Neural-network predictions for materials that may not exist.

compound	symmetry	system	method	remark	result
Li₂GaGeC₆	P-6m2	-	ML-r2SCAN meta-GGA	-	Drude plasma frequency 4.8 eV
WRh₃/AlGaN₂(000-1) interface	-	-	ML-r2SCAN meta-GGA	-	interface energy E_int 1.9 J/m^2
AuCrF₆	R-3	at T = 300 K	ML-r2SCAN meta-GGA	-	isotope-pure lattice thermal conductivity (LTC) 9 W/m·K
Mo in Al at 400 K	-	-	ML-r2SCAN meta-GGA	-	free energy of solute segregation to grain boundaries -0.4 eV
Ti₂CoPSe₄	I4/mmm	-	ML-r2SCAN meta-GGA	-	bulk modulus B 76 GPa
HfRh₃Al₂	P-42m	-	ML-r2SCAN meta-GGA	-	E_f -1.1 eV atom⁻¹
orthorhombic ScGe(001) on a triclinic Ca₂V₂O₇(100) substrate	-	-	ML-r²SCAN+rVV10 with HSE06 band edges	this method failed a lab check	electron barrier height 0.5 eV
BaZrAl₂Bi₂O₉	Pmna	-	ML-r2SCAN meta-GGA	-	hole mass 3.0 mₑ